Surrogate-model predictions

## I4/mmm WSi2(001)/P4_12_12 SiO2(100)
surrogate r2SCAN+rVV10 results
remark: this method failed a lab check: work of separation
work per unit area to separate the interface into two free surfaces: 2.5 J/m²

## P4/mmm NbIr(100) on I4/mmm Hf3Te2(001)
surrogate r2SCAN+rVV10 results
work per unit area to separate the interface into two free surfaces: 2.1 J/m²

## Fm-3m Ir(110)/Cmc2_1 Bi2SiO5(110)
surrogate r2SCAN+rVV10 results
remark: this method failed a lab check: work of separation
work per unit area to separate the interface into two free surfaces: 1.7 J/m²

## C2/m Nb2Se(100) on Pm-3m Cu3Au(111)
surrogate r2SCAN+rVV10 results
work per unit area to separate the interface into two free surfaces: 2.1 J/m²

## I4_1/amd Mo2N(001)/I4/mcm Co2B(110)
surrogate r2SCAN+rVV10 results
work per unit area to separate the interface into two free surfaces: 3.9 J/m²

## Fm-3m ErAs(100)/R-3m CsICl2(12-32)
surrogate r2SCAN+rVV10 results
remark: this method failed a lab check: work of separation
work per unit area to separate the interface into two free surfaces: 0.6 J/m²

## I4/m Nb4N5(001)/Cmmm CdUO4(010)
surrogate r2SCAN+rVV10 results
remark: this method failed a lab check: work of separation
work per unit area to separate the interface into two free surfaces: 1.9 J/m²

## R-3m GaGeTe(0001)/F-43m InP(110)
surrogate r2SCAN+rVV10 results
work per unit area to separate the interface into two free surfaces: 0.2 J/m²

## P6_3/mmc Nb2AlC(0001)/Pm-3m Fe4N(100)
surrogate r2SCAN+rVV10 results
work per unit area to separate the interface into two free surfaces: 5 J/m²

## P63mc CdBr2(0001) on P6/mmm Li3N(10-10)
surrogate r2SCAN+rVV10 results
work per unit area to separate the interface into two free surfaces: 0.3 J/m²

## Fddd Sc2S3(001) on P21/c Ba2TiO4(10-1)
surrogate r2SCAN+rVV10 results
work per unit area to separate the interface into two free surfaces: 1.4 J/m²

## Fddd BaAu2P4(011)/F-43m BAs(111)B
surrogate r2SCAN+rVV10 results
work per unit area to separate the interface into two free surfaces: 1.6 J/m²